Machine-learning estimates, not calculations

ML-predicted r2SCAN+rVV10 predicts that AlP(110) on a Bi2Sn2O7(110) substrate has a work of separation of 1.36 J/m².

ML-predicted r2SCAN+rVV10 predicts that TaRu(101) on a β-W(100) substrate has a work of separation of 5.37 J/m².